Estimated by a model fitted to DFT

wurtzite ZnO in P63mc, N at a site normally held by O next to Si occupying one O site by ML-HSE06 (remark: shallow levels aren't counted) -> +3/+1 thermodynamic level (from VBM) 1.11 eV
orthorhombic Si2N2O, Cl_N-Cl_O complex by ML-HSE06 (remark: shallow levels aren't counted) -> -1/-3 level relative to the VBM 6.26 eV
anatase (TiO2), Si occupying one Ti site next to one N atom in an interstitial position by estimated HSE06 (remark: shallow levels aren't counted) -> +5/+3 level relative to the VBM 1.57 eV
monoclinic HfO2, Sr on Hf's site next to interstitial Mn by ML-HSE06 (remark: shallow levels aren't counted) -> transition level above valence band (-2/-3) 4.92 eV
A-La2O3, nearest-neighbour pair of one Te atom in place of a host O atom and the La vacancy by ML-estimated HSE06 (remark: shallow levels aren't counted) -> +5/+3 level, VBM-referenced 0.98 eV
wurtzite BeO, nearest-neighbor pair of Y at a Be site and a C atom occupying an O site by ML-predicted HSE06 (remark: shallow levels aren't counted) -> (+1/0) level measured from the valence band maximum 3.56 eV
wurtzite AlN in P63mc, Cd on Al's site next to Te on N's site by ML-estimated HSE06 (remark: shallow levels aren't counted) -> +3/+2 ionization level above the VBM 0.38 eV
low quartz (SiO2), P occupying one O site directly beside Ge on the Si sublattice by surrogate HSE06 (remark: shallow levels aren't counted) -> +2/+1 charge-state transition energy above the VBM 1.31 eV
hafnon (HfSiO4), sodium interstitial beside a nitrogen atom occupying an oxygen site by estimated HSE06 (remark: shallow levels aren't counted) -> thermodynamic +5/+2 level above the valence band 0.72 eV
bulk hexagonal BN, complex of a Sc atom occupying a B site and Zn substituting for B by estimated HSE06 (remark: shallow levels aren't counted) -> 0/-1 ionization level above the VBM 1.96 eV
monoclinic ZrO2, nearest-neighbor pair of lutetium substituting for zirconium and aluminum replacing a zirconium atom by ML-predicted HSE06 (remark: shallow levels aren't counted) -> transition level above valence band (0/-2) 1.42 eV
ZnTe in F-43m, arsenic substituting for zinc next to yttrium at a zinc site by ML-estimated HSE06 (remark: shallow levels aren't counted) -> ε(+1/0) − E_V 0.81 eV
bixbyite Y2O3, Cl on the O sublattice and an interstitial Cu atom side by side by ML-predicted HSE06 (remark: shallow levels aren't counted) -> thermodynamic charge transition level (+2/0) from the valence band 4.45 eV
β-Si3N4, Se_N-Cr_i pair by ML-estimated HSE06 (remark: shallow levels aren't counted) -> transition level for 0/-1 relative to the VBM 4.4 eV
silicon, first-neighbour pair formed by interstitial Be and interstitial Cu by ML-HSE06 (remark: shallow levels aren't counted) -> transition level above valence band (+1/0) 0.99 eV
bulk 2H-WSe2, Ni on the W sublattice immediately neighbouring one Fe atom in an interstitial position by ML-estimated HSE06 (remark: shallow levels aren't counted) -> +1/0 level relative to the VBM 0.2 eV
zinc-blende GaAs, Ba_Ga-Te_As pair by surrogate HSE06 (remark: shallow levels aren't counted) -> transition level above valence band (+1/0) 0.1 eV
α-Al2O3 in R-3c, 1NN complex of Be on the Al sublattice with the Ge-on-Al substitution by surrogate HSE06 (remark: shallow levels aren't counted) -> transition level above valence band (+2/+1) 0.46 eV
In0.5Ga0.5As, with In and Ga in alternate (001) planes (the real alloy is mostly random), Si in place of one In atom beside a Cl atom occupying an As site by ML-HSE06 (remark: shallow levels aren't counted) -> thermodynamic +2/+1 level above the valence band 0.13 eV
3C-GaP, interstitial C next to substitutional Al on the Ga site by surrogate HSE06 (remark: shallow levels aren't counted) -> thermodynamic charge transition level (+2/+1) from the valence band 0.04 eV
bixbyite In2O3, Sn on the In sublattice directly beside one Li atom in place of a host In atom by ML-estimated HSE06 (remark: shallow levels aren't counted) -> thermodynamic charge transition level (0/-1) from the valence band 0.93 eV
4H-SiC, B on C's site next to interstitial Cl by ML-predicted HSE06 (remark: shallow levels aren't counted) -> location of ε(+2/+1) above the valence band edge 0.26 eV
zircon (ZrSiO4), Sc occupying one Zr site as a nearest neighbour of one C atom in place of a host Zr atom by ML-predicted HSE06 (remark: shallow levels aren't counted) -> thermodynamic -1/-3 level above the valence band 4.97 eV
2H-WS2, Ta atom occupying a W site next to a Mn atom at an interstitial site by ML-estimated HSE06 (remark: shallow levels aren't counted) -> ε(+1/0) referenced to the valence band edge 1.17 eV